Estimated by a model fitted to DFT

Compound	Functional	Remark	Work of separation [J/m²]
orthorhombic CaAg (001) deposited on chalcopyrite CaGeN2 (001)	ML-estimated r²SCAN+rVV10	this method failed a lab check: work of separation	1.9
AgMg (110) on a TaN-terminated Ta2N (10−11) substrate	ML-estimated r²SCAN+rVV10	this method has passed no lab check, and failed one on pairs that react	2
CsCl-type YbIn (100) deposited on cubic SrHg (100)	ML-estimated r²SCAN+rVV10	-	1.7
2H-AgAlO2 (10-10) deposited on zinc-blende BeTe (110)	ML-estimated r²SCAN+rVV10	-	0.7
orthorhombic IrSi (101) deposited on monoclinic TaAs2 (10-1)	ML-estimated r²SCAN+rVV10	-	2.8
Fm-3m NbN(100) on I4/mcm V5Si3(100)	ML-estimated r²SCAN+rVV10	-	3.3
C15 YRh2 (100) deposited on monoclinic BiVO4 (010)	ML-estimated r²SCAN+rVV10	this method failed a lab check: work of separation	2.2
hexagonal Re (0001) deposited on tetragonal RbAlF4 (100)	ML-estimated r²SCAN+rVV10	this method failed a lab check: work of separation	0.4